Task: estimate the ML-r²SCAN+rVV10 result for InCuBr2 (C2/c).
Answer: estimated band gap 1.57 eV

Q: What does ML-r²SCAN+rVV10 give for rhombohedral GaRuCa2 (R3m)?
A: The estimated band gap is 0.00 eV.